Surrogate-model predictions

A germanium substitutional on aluminum adjacent to a scandium substitutional on aluminum in alpha-Al$_2$O$_3$ (R$\bar{3}$c, No. 167) was studied in ML-HSE06 hybrid DFT, where its E$_{bind}$ (isolated defects minus complex) for (Ge$_{Al}$–Sc$_{Al}$)[3-] from Ge$_{Al}$[3-] + Sc$_{Al}$[0] equals 0.9 eV. Within surrogate HSE06 hybrid DFT, a carbon substitutional on scandium adjacent to a missing oxygen atom in cubic Sc$_2$O$_3$ (Ia$\bar{3}$, No. 206) (remark: shallow levels aren't counted) is found to have a transition level ε(+/0) measured from the VBM of 4 eV. Within ML-estimated HSE06 hybrid DFT, C on O's site next to Sc on Mg's site in MgO (Fm-3m) (remark: shallow levels aren't counted) is found to have a transition level ε(2+/+) measured from the VBM of 1.77 eV. Within ML-estimated HSE06 hybrid DFT, vacancy-assisted diffusion of substitutional tantalum on aluminum sites in wurtzite AlN (charge state -1) is found to have a migration barrier of 3.05 eV. Within ML-predicted r2SCAN meta-GGA, manganese interstitial migration in diamond-cubic Ge (charge state +1) is found to have a migration barrier of 0.38 eV. Within surrogate HSE06 hybrid DFT, I migration by the interstitial mechanism in LaAlO3 (R-3c) (rhombohedral, charge +1) is found to have a migration barrier of 1.32 eV. Within ML-HSE06 hybrid DFT, Re on B's site next to Zr on B's site in cubic BAs (F-43m) is found to have an E$_{bind}$ (isolated defects minus complex) for (Re$_{B}$–Zr$_{B}$)[0] from Re$_{B}$[0] + Zr$_{B}$[+] + e⁻ of 0.33 eV. Within ML-estimated HSE06 hybrid DFT, a phosphorus substitutional on zirconium adjacent to a tungsten substitutional on hafnium in ordered Hf$_{0.5}$Zr$_{0.5}$O$_2$ (Pc, No. 7) (alloy with ordered site occupancy) (remark: shallow levels aren't counted) is found to have a transition level ε(3+/2+) measured from the VBM of 3.19 eV. Within ML-HSE06 hybrid DFT, a gallium substitutional on carbon adjacent to an interstitial cobalt atom in 4H-SiC (remark: shallow levels aren't counted) is found to have a transition level ε(2+/+) measured down from the CBM of 2.58 eV. Within surrogate HSE06 hybrid DFT, a rhenium substitutional on gallium adjacent to a tin substitutional on zinc in InGaZnO$_4$ (P2/m, No. 10) (alloy with ordered site occupancy) is found to have an E$_{bind}$ (isolated defects minus complex) for neutral defects of 0.2 eV. An interstitial chromium atom adjacent to an interstitial lithium atom in low quartz (SiO$_2$) was studied in estimated HSE06 hybrid DFT (remark: shallow levels aren't counted), where its transition level ε(0/-) measured from the VBM equals 7.11 eV. Within ML-predicted HSE06 hybrid DFT, a calcium substitutional on zinc adjacent to a gallium substitutional on zinc in sphalerite ZnSe is found to have an E$_{bind}$ (isolated defects minus complex) for (Ca$_{Zn}$–Ga$_{Zn}$)[+] from Ca$_{Zn}$[0] + Ga$_{Zn}$[+] of 0.12 eV. Within surrogate r2SCAN meta-GGA, chlorine interstitial migration in diamond-cubic C (charge state 0) is found to have a migration barrier of 1.84 eV. Within ML-predicted HSE06 hybrid DFT, a gallium substitutional on phosphorus adjacent to an interstitial lithium atom in cubic InP (F$\bar{4}$3m, No. 216) is found to have an E$_{bind}$ (isolated defects minus complex) for (Ga$_{P}$–Li$_{i}$)[+] from Ga$_{P}$[0] + Li$_{i}$[+] of 0.29 eV. Within ML-predicted HSE06 hybrid DFT, an iron substitutional on gallium adjacent to a sodium substitutional on gallium in β-Ga$_2$O$_3$ (C2/m, No. 12) is found to have an E$_{bind}$ (isolated defects minus complex) for (Fe$_{Ga}$–Na$_{Ga}$)[2+] from Fe$_{Ga}$[+] + Na$_{Ga}$[+] of 0.2 eV. Ga on Ti's site next to Ge on Ti's site in anatase TiO2 (I41/amd) was studied in surrogate HSE06 hybrid DFT, where its E$_{bind}$ (isolated defects minus complex) for neutral defects equals 0.12 eV. Se on O's site next to interstitial vanadium (V, which isn't a vacancy) in bixbyite In2O3 (Ia-3) was studied in surrogate HSE06 hybrid DFT (remark: shallow levels aren't counted), where its transition level ε(2+/+) measured from the VBM equals 2.21 eV. Within ML-predicted r2SCAN meta-GGA, vacancy-assisted diffusion of substitutional fluorine on oxygen sites in wurtzite BeO (charge state +3) is found to have a migration barrier of 1.91 eV. Within estimated HSE06 hybrid DFT, a fluorine substitutional on tellurium adjacent to a lithium substitutional on cadmium in cubic CdTe is found to have an E$_{bind}$ (isolated defects minus complex) for (F$_{Te}$–Li$_{Cd}$)[0] from F$_{Te}$[+] + Li$_{Cd}$[-] of 0.73 eV. Within ML-predicted HSE06 hybrid DFT, Ag on Zn's site next to Y on Zn's site in wurtzite ZnO (P63mc) is found to have an E$_{bind}$ (isolated defects minus complex) for (Ag$_{Zn}$–Y$_{Zn}$)[+] from Ag$_{Zn}$[0] + Y$_{Zn}$[+] of 0.15 eV. A beryllium substitutional on gallium adjacent to a lithium substitutional on gallium in zincblende GaP was studied in ML-HSE06 hybrid DFT (remark: shallow levels aren't counted), where its transition level ε(-/2-) measured from the VBM equals 0.5 eV. P on Si's site next to interstitial Fe in diamond cubic Si (Fd-3m) was studied in surrogate HSE06 hybrid DFT, where its E$_{bind}$ (isolated defects minus complex) for (P$_{Si}$–Fe$_{i}$)[0] from P$_{Si}$[+] + Fe$_{i}$[0] + e⁻ equals 0.01 eV. A carbon substitutional on hafnium adjacent to a tin substitutional on hafnium in monoclinic HfO$_2$ (P2$_1$/c, No. 14) was studied in ML-estimated HSE06 hybrid DFT (remark: shallow levels aren't counted), where its transition level ε(2+/+) measured down from the CBM equals 5.23 eV. Within surrogate HSE06 hybrid DFT, Ca on Ge's site next to O on Ge's site in alpha-quartz GeO2 (P3121) (remark: shallow levels aren't counted) is found to have a transition level ε(-/2-) measured from the VBM of 3.29 eV.